| Compound | Symmetry | Case | Functional | Result |
|---|---|---|---|---|
| Cs2InCl3 | Pmmn | - | ML-r2SCAN+rVV10 | hole effective mass mh* 1.54 m_0 |
| K2GeBr4 | I4/mmm | - | ML-r2SCAN+rVV10 | hole effective mass mh* 0.155 m_0 |
| Er2Sn2O7 | Fd-3m | - | ML-r2SCAN+rVV10 | hole effective mass mh* 1.70 m_0 |
| MgGaCrS4 | Imma | carriers: holes | ML-HSE06 with spin-orbit coupling where it matters, averaged at 300 K, over all directions | average hole effective mass (HSE06) 1.24 m_0 |